ML estimates (not first-principles results)

[ML-DFT (r2SCAN)] tetragonal Hf₆NbSnW₂C₄ in No. 99: modulus of rigidity (G) = 119 GPa
[ML-r²SCAN+U] rhombohedral Mg₈AlV₁₅O₃₂ in No. 166: modulus of rigidity (G) = 72 GPa